Estimates for ideal, clean interfaces

Formula	Method	Remark	Result
MgSe2 (100)/BiF3 (010)	ML-predicted r2SCAN+rVV10	-	work of interfacial separation 0.71 J m⁻²
BaAgP (10-10)/cubic GaN (100)	ML-predicted r2SCAN+rVV10	-	work of interfacial separation 2.32 J m⁻²
Fd-3m Bi2Ir2O7(110) on P63/m Nb3Te4(10-10)	ML-predicted r2SCAN+rVV10	-	work of interfacial separation 1.93 J m⁻²
BaNb7O9 (001)/BaAg5 (0001)	ML-predicted r2SCAN+rVV10	-	work of interfacial separation 1.17 J m⁻²
Zr3GeO8 (001)/Ba2OTe (001)	ML-predicted r2SCAN+rVV10	-	work of interfacial separation 0.67 J m⁻²
PtSb (10-10)/ZrRu (111)	ML-predicted r2SCAN+rVV10	-	work of interfacial separation 3.3 J m⁻²
orthorhombic SrZrO3 (001)/CaF2 (111)	ML-predicted r2SCAN+rVV10	-	work of interfacial separation 1.14 J m⁻²
Ta (110) deposited on InTaO4 (−111) (wolframite structure)	ML-predicted r2SCAN+rVV10	this method failed a lab check: a work of adhesion's change between two substrates	work of separation (WoS) 2.67 J m⁻²
RuAl2 (001)/Li3Sb (111)	ML-predicted r2SCAN+rVV10	-	work of interfacial separation 1.05 J m⁻²
PdTe (10-10)/Ta (100)	ML-predicted r2SCAN+rVV10	-	work of interfacial separation 3.48 J m⁻²
Ba5Nb4O15 (0001)/RbO (011)	ML-predicted r2SCAN+rVV10	-	work of interfacial separation 0.6 J m⁻²
Pnma TiB(001) on Pm-3m RbAu(110)	ML-predicted r2SCAN+rVV10	this method failed a lab check: work of separation	work of interfacial separation 1.55 J m⁻²
NaMgF3 (101)/Bi2GeO5 (100)	ML-predicted r2SCAN+rVV10	-	work of interfacial separation 1.11 J m⁻²
Ni2In3 (01-11)/V3B4 (001)	ML-predicted r2SCAN+rVV10	-	work of interfacial separation 3.8 J m⁻²
SrSn (001)/SrO (100)	ML-predicted r2SCAN+rVV10	this method failed a lab check: work of separation	work of interfacial separation 0.51 J m⁻²
WC (10-11)/HoRh (110)	ML-predicted r2SCAN+rVV10	-	work of interfacial separation 3.56 J m⁻²
ZrTe5 (010)/ZnSe (111)A	ML-predicted r2SCAN+rVV10	this method failed a lab check: work of separation	work of interfacial separation 0.27 J m⁻²
MgTe (11-20)/YAlO3 (100)	ML-predicted r2SCAN+rVV10	-	work of interfacial separation 0.74 J m⁻²
Zr2Ni (110)/Cs (100)	ML-predicted r2SCAN+rVV10	-	work of interfacial separation 0.81 J m⁻²
Fm-3m K2PtCl6(111) on R-3m BaSiF6(11-20)	ML-predicted r2SCAN+rVV10	-	work of interfacial separation 0.33 J m⁻²
TaB2 (10-11)/Hf (10-10)	ML-predicted r2SCAN+rVV10	-	work of interfacial separation 4.01 J m⁻²
K (110)/CuAu (110)	ML-predicted r2SCAN+rVV10	-	work of interfacial separation 1.24 J m⁻²
NbGa3 (001)/cubic ZrO2 (110)	ML-predicted r2SCAN+rVV10	this method failed a lab check: work of separation	work of interfacial separation 1.46 J m⁻²
NaRhO2 (10-14)/MgSe2 (110)	ML-predicted r2SCAN+rVV10	-	work of interfacial separation 1.12 J m⁻²